Surrogate-model predictions

## Cs(110)/Ag2BaSnS4(010) interface
ML-estimated r²SCAN+rVV10 results
remark: this method failed a lab check: work of separation
work of separation per unit area: 0.96 J/m²

## Ga(010) on HfO2(−111) (baddeleyite structure)
ML-estimated r²SCAN+rVV10 results
remark: this method failed a lab check: a work of adhesion's change between two substrates
interface separation energy: 0.98 J/m²

## Fm-3m Xe(110) on P42/nmc HfO2(100)
ML-estimated r²SCAN+rVV10 results
work of separation per unit area: 0.24 J/m²

## P63/mmc CuAlO2(10-10) on Pa-3 FeS2(100)
ML-estimated r²SCAN+rVV10 results
work of separation per unit area: 0.45 J/m²

## Hf3Ge2(110)/Al2TiO5(010) interface
ML-estimated r²SCAN+rVV10 results
remark: this method failed a lab check: work of separation
work of separation per unit area: 2.54 J/m²

## MgCu2(110)/Ti(10-10) interface
ML-estimated r²SCAN+rVV10 results
work of separation per unit area: 3.57 J/m²

## ThGe(100)/PbSe(100) interface
ML-estimated r²SCAN+rVV10 results
remark: this method failed a lab check: work of separation
work of separation per unit area: 1.55 J/m²

## WN(10-12)/RbHoS2(0001) interface
ML-estimated r²SCAN+rVV10 results
remark: this method failed a lab check: work of separation
work of separation per unit area: 0.43 J/m²

## NbGa3(001)/RbNdSe2(10-14) interface
ML-estimated r²SCAN+rVV10 results
remark: this method failed a lab check: work of separation
work of separation per unit area: 0.85 J/m²

## R-3m Y2C(0001) on F-43m SiC(111)A
ML-estimated r²SCAN+rVV10 results
remark: this method failed a lab check: work of separation
work of separation per unit area: 3.53 J/m²

## Os(0001) on HfSi2(111) (C49 structure)
ML-estimated r²SCAN+rVV10 results
remark: this method has passed no lab check, and failed one on pairs that react
interface separation energy: 4.47 J/m²

## CdZnTe2(001) [zincblende (100)]/NaI(100) interface
ML-estimated r²SCAN+rVV10 results
work of separation per unit area: 0.35 J/m²

## Y2Ge2O7(001)/ZnAl2S4(100) interface
ML-estimated r²SCAN+rVV10 results
work of separation per unit area: 1.39 J/m²

## Ti(0001)/Mg-terminated KMgF3(001) (cubic perovskite structure) interface
ML-estimated r²SCAN+rVV10 results
remark: this method failed a lab check: a work of adhesion's change between two substrates
interface separation energy: 0.79 J/m²

## hexagonal C(0001)/Ca4As2O(101) interface
ML-estimated r²SCAN+rVV10 results
remark: this method failed a lab check: work of separation
work of separation per unit area: 0.42 J/m²

## Pt3Sn(111)/Co-terminated CoSi(111) (FeSi structure) interface
ML-estimated r²SCAN+rVV10 results
remark: this method has passed no lab check, and failed one on pairs that react
interface separation energy: 3.07 J/m²

## NbSi2(10-10)/TbAsO4(110) interface
ML-estimated r²SCAN+rVV10 results
remark: this method failed a lab check: work of separation
work of separation per unit area: 1.55 J/m²

## ZrNi3(10-10)/Nb(110) interface
ML-estimated r²SCAN+rVV10 results
work of separation per unit area: 4.5 J/m²

## Pt3Ge(211)/Dy(0001) interface
ML-estimated r²SCAN+rVV10 results
work of separation per unit area: 4.19 J/m²

## I4/mmm Na2HgO2(001) on Fm-3m BaO(100)
ML-estimated r²SCAN+rVV10 results
work of separation per unit area: 0.57 J/m²

## P63/mmc Ti2AlN(0001) on P4/mmm FeNi(100)
ML-estimated r²SCAN+rVV10 results
work of separation per unit area: 5.15 J/m²

## AgI(110)/Cu3TaSe4(110) interface
ML-estimated r²SCAN+rVV10 results
work of separation per unit area: 0.53 J/m²

## Cs(100)/LaZn(100) interface
ML-estimated r²SCAN+rVV10 results
work of separation per unit area: 0.61 J/m²

## Pb(001) on Si-ended V3Si(111) (A15 structure)
ML-estimated r²SCAN+rVV10 results
remark: this method has passed no lab check, and failed one on pairs that react
interface separation energy: 1.78 J/m²

## YGe(001)/Ti2GaC(0001) interface
ML-estimated r²SCAN+rVV10 results
work of separation per unit area: 2.91 J/m²

## P-6m2 MoC(10-10) on Fd-3m Ge(110)
ML-estimated r²SCAN+rVV10 results
remark: this method failed a lab check: work of separation
work of separation per unit area: 2.56 J/m²

## Ru(0001)/Sr3Sn2O7(100) interface
ML-estimated r²SCAN+rVV10 results
remark: this method failed a lab check: work of separation
work of separation per unit area: 1.01 J/m²

## MoP2(021)/TaSi2(10-11) interface
ML-estimated r²SCAN+rVV10 results
work of separation per unit area: 2.66 J/m²

## R3m GeTe(11-20) on Pnma YF3(010)
ML-estimated r²SCAN+rVV10 results
work of separation per unit area: 0.26 J/m²

## Fe3C(110)/V3B2(110) interface
ML-estimated r²SCAN+rVV10 results
work of separation per unit area: 5.59 J/m²

## Ru5Si3(010)/AlB2(0001) interface
ML-estimated r²SCAN+rVV10 results
work of separation per unit area: 4.24 J/m²

## Pnma BaBr2(100) on Pm-3m KHgF3(100)
ML-estimated r²SCAN+rVV10 results
work of separation per unit area: 1.06 J/m²